## Ca2NiSO6 (I4/m)
ML-PBEsol+U results
intensity of the strongest IR band: 2665 km/mol

## Ag2ZnF6 (P21/c)
ML-r2SCAN meta-GGA results
intensity of the strongest IR band: 482 km/mol